Estimates, from a fitted model

compound | ML-estimated energy gap [eV]
H1.56Zn3.3Ti4.7O16: 3.26
P2Pt3O8: 2.63
CuNiW2O8: 2.36
HoAl2BiO6 (holmium aluminum bismuth oxide): 3.76
Rb3Ta2AsSe11: 1.53
CrSF (Pmmn): 1.80
Ca2Ge0.87Si0.13: 1.10
RbYbZnS3 (rubidium ytterbium zinc sulfide): 2.59
Cu2CdSn0.8Ge0.2S4: 1.48
Li2Te0.3S0.7: 3.56
AlAsSe: 1.79
Ir0.546Cr0.364Se2 (iridium chromium selenide): 0.54
KAgS (potassium silver sulfide): 1.87
Pb0.16Zn0.84I2 (lead zinc iodide): 3.25
Cd2Hg2Zn0.8Be0.2Te5: 0.81
CrSe1.9Te0.1: 0.71